These notes report only estimates from a machine-learned model of what the named methods would give, not calculations or measurements. Some random noise has been added.

We consider an interface between Er3Si5 and Si(110) containing the C interstitial (remark: an idealized interface), for which the surrogate r²SCAN interface segregation energy (lowest-energy interface site minus semiconductor bulk site) is about -3.4 eV.
For Al at a site normally held by Si at the Si(111) face beneath a layer of Ca (remark: an idealized interface), the minimum segregation energy (interface minus semiconductor interior, at the most favourable site) expected from surrogate r²SCAN is -0.8 eV.
Density functional theory with surrogate r²SCAN puts the interface segregation energy (lowest-energy interface site minus semiconductor bulk site) for a single H interstitial at the SiGe(110) face beneath a layer of NbGe2 (remark: an idealized interface) at -1.79 eV.
Checked the surrogate r²SCAN dopant segregation energy (positive if the dopant prefers the semiconductor interior to every interface site) for Mo8P5 on Ge(001) with one C atom in an interstitial position at the interface (remark: an idealized interface) and got -2.5 eV.
For an interstitial Cr atom at the interface of Si(110) with an overlayer of Ta3Au (remark: an idealized interface), the interface segregation energy (referenced to the dopant inside the semiconductor, negative if the best interface site attracts it) expected from surrogate r²SCAN is about -2.7 eV.
Entry for Mo3Si on Ge(001) with Si at a site normally held by Ge at the interface (remark: an idealized interface): surrogate r²SCAN energy of segregation (dopant at the optimal interface site minus dopant in the semiconductor) = -0.66 eV.
Within the surrogate r²SCAN approximation, the segregation energy (best interface site versus semiconductor bulk, negative values favour pile-up) for the Ni_i defect at the interface of Ge(110) with an overlayer of NbGe2 (remark: an idealized interface) takes the value -1.6 eV.
Property: interfacial segregation energy; system: the Se-on-Si substitution at the buried interface of a-Hf0.5Zr0.5O1.45N0.36-covered Si(001) (remark: an idealized interface; a learned potential made the glass); surrogate r²SCAN value: about -1.7 eV.
Property: segregation energy (minimum dopant energy over interface sites minus its energy within the semiconductor); system: Hf at an interstitial site at the interface that Si(001) forms with ZrGe (remark: an idealized interface); surrogate r²SCAN value: about -3.58 eV.
If you need the segregation energy (best interface site versus semiconductor bulk, negative values favour pile-up) for an extra Mo atom between lattice sites located at the Si(001)/a-Tb2O3 boundary (remark: an idealized interface; a learned potential made the glass), surrogate r²SCAN gives -0.57 eV.
